Estimated by a model fitted to DFT

Within estimated HSE06 hybrid DFT, Be(Hf)–O(i) in m-hafnia (remark: shallow levels aren't counted) is found to have a transition level above valence band (-2/-4) of 3.07 eV.